Estimated by a model fitted to DFT

Task: estimate the ML-r2SCAN+rVV10 result for tetragonal Mn2Au (110) grown on tetragonal CdAs2 (100) (remark: this method failed a lab check: work of separation).
Answer: separation work 1.43 J m-2

Q: What does ML-r2SCAN+rVV10 give for fluorite-type PtIn2 (110) grown on marcasite-type OsSb2 (010) (remark: this method failed a lab check: work of separation)?
A: The separation work is 1.45 J m-2.

Q: What does ML-r2SCAN+rVV10 give for tetragonal KAgO (101) grown on trigonal SiO2 (10-10)?
A: The separation work is 1.91 J m-2.

Task: estimate the ML-r2SCAN+rVV10 result for Cmcm Zr3AlN(001) on P63/mmc AuSn(0001).
Answer: separation work 2.96 J m-2

Q: What does ML-r2SCAN+rVV10 give for α-Ti3AlC2 (0001) grown on tetragonal Zr2Ni (101)?
A: The separation work is 3.48 J m-2.

Q: What does ML-r2SCAN+rVV10 give for orthorhombic Hf3AlN (001) grown on SiC (110) (F-43m) (remark: this method failed a lab check: work of separation)?
A: The separation work is 3.5 J m-2.

Task: estimate the ML-r2SCAN+rVV10 result for R-3m As(0001) on Pm-3m ScPt3(111).
Answer: separation work 1.86 J m-2

Q: What does ML-r2SCAN+rVV10 give for trigonal SrMg2N2 (10-11) grown on tetragonal AgInSe2 (110)?
A: The separation work is 0.74 J m-2.

Q: What does ML-r2SCAN+rVV10 give for 3C-Ag (110) grown on cubic TaIr3 (100)?
A: The separation work is 3.58 J m-2.

Task: estimate the ML-r2SCAN+rVV10 result for orthorhombic NiSi (001) grown on hexagonal NbB2 (10-11).
Answer: separation work 2.72 J m-2

Q: What does ML-r2SCAN+rVV10 give for MgCu2-type YNi2 (111) grown on tetragonal Ta2Ni (110)?
A: The separation work is 4.34 J m-2.

Q: What does ML-r2SCAN+rVV10 give for Pm-3n W(100) on Fm-3m CsH(100) (remark: this method failed a lab check: work of separation)?
A: The separation work is 1.23 J m-2.

Q: What does ML-r2SCAN+rVV10 give for β-Co (111) grown on cubic RuTe2 (111) (remark: this method failed a lab check: work of separation)?
A: The separation work is 2.15 J m-2.

Q: What does ML-r2SCAN+rVV10 give for antifluorite Ir2P (111) grown on InSe (0001) (P6_3/mmc) (remark: this method failed a lab check: work of separation)?
A: The separation work is 1.25 J m-2.

Q: What does ML-r2SCAN+rVV10 give for orthorhombic Sr3As4 (110) grown on pyrite-type PtAs2 (100)?
A: The separation work is 1.27 J m-2.

Task: estimate the ML-r2SCAN+rVV10 result for TiAl (101) in contact with BaO-terminated BaSnO3 (001) (remark: this method failed a lab check: a work of adhesion's change between two substrates).
Answer: ideal work of separation (W_sep) 1.23 J m-2